Machine-learning estimates, not calculations

We ran surrogate HSE06 on substitutional Fe on the Hf sublattice paired with La substituting for Hf in monoclinic HfO2 (remark: shallow levels aren't counted) and found that its transition level below conduction band (0/-1) is 4.74 eV.
When a single Cu interstitial with S occupying one O site as its nearest neighbour in β-Ga2O3 is calculated with ML-HSE06, the complex binding energy, S_O(+2) + Cu_i(+2) → S_O–Cu_i(+4) is -0.83 eV.
We ran ML-HSE06 on C on the In site paired with C at an O site in bixbyite In2O3 (remark: shallow levels aren't counted) and found that its +7/+5 ionization level above the VBM is 0.72 eV.
We ran ML-HSE06 on interstitial zirconium beside a chromium atom at an interstitial site in HfZrO4 (space group Pc) (an ordered alloy) and found that its binding energy (positive if they attract) (between neutral defects) is 1.23 eV.
When a complex of a N atom occupying a C site and a N_i interstitial in diamond is calculated with surrogate HSE06, the binding energy, neutral complex from neutral partners is 4.24 eV.
When Cu on the Si site paired with a Si vacancy in NiSi (orthorhombic) is calculated with estimated r2SCAN, the hopping barrier for long-range diffusion is 1.66 eV.
We ran ML-predicted r2SCAN on Lu on La moving with a neighbouring V_La in the -3 charge state in La2O3 (hexagonal) and found that its migration barrier is 1.89 eV.
When the first-neighbour pair formed by a single Be interstitial and substitutional Y on the Si site in β-Si3N4 is calculated with ML-predicted HSE06, the binding energy when E_F lies at the valence band's top is 1.18 eV.
When a complex of Te on the Si site and a Cr interstitial in silicon is calculated with ML-HSE06, the binding energy (positive if they attract) (Te_Si(0) + Cr_i(0) → Te_Si–Cr_i(0)) is 0.75 eV.
We ran ML-predicted HSE06 on the I_O-Zr_Si complex in orthorhombic Si2N2O and found that its charge-conserving binding energy for I_O(-1) + Zr_Si(0) → I_O–Zr_Si(-1) is 1.3 eV.
When interstitial Co next to interstitial Si in 4H-SiC is calculated with estimated HSE06 (remark: shallow levels aren't counted), the thermodynamic 0/-1 level above the valence band is 2.59 eV.
We ran ML-predicted HSE06 on the V_Cu-Li_i complex in Cu2O (space group Pn-3m) and found that its binding energy of the pair in charge state 0 is 1.92 eV.
We ran surrogate HSE06 on Y on Ga's site next to Zr on Ga's site in zinc-blende GaSb (space group F-43m) and found that its energy lowering upon pairing, Y_Ga(0) + Zr_Ga(+1) → Y_Ga–Zr_Ga(+1) is 0.02 eV.
We ran estimated HSE06 on a complex of Mo on the Zr site and substitutional Te on the O sublattice in monoclinic ZrO2 (space group P21/c) and found that its charge-conserving binding energy for Mo_Zr(-1) + Te_O(0) → Mo_Zr–Te_O(-1) is 0.83 eV.
We ran ML-estimated HSE06 on the first-neighbour pair formed by Br occupying one O site and a single Mn atom replacing Al in θ-Al2O3 (space group C2/m) (remark: shallow levels aren't counted) and found that its E_C − ε(+1/0) is 3.85 eV.
We ran ML-estimated HSE06 on Nb substituting for B next to Y at a B site in c-BAs (remark: shallow levels aren't counted) and found that its transition level below conduction band (+1/0) is 0.71 eV.